## Au(111) on Ti-ended CaTiO3(010) (orthorhombic perovskite structure)
ML-r²SCAN+rVV10 with HSE06 band edges results
n-SBH: 1.00 eV

## Ag(111) on Si-ended La2SiO5(010) (X1 oxyorthosilicate structure)
ML-r²SCAN+rVV10 with HSE06 band edges results
n-SBH: 2.43 eV